Neural-network predictions for known or invented materials (not first-principles results).

amorphous As50Sb50 | ML-r2SCAN+D3 (remark: a learned potential made the glass) | estimated gap without tail states: 1.15 eV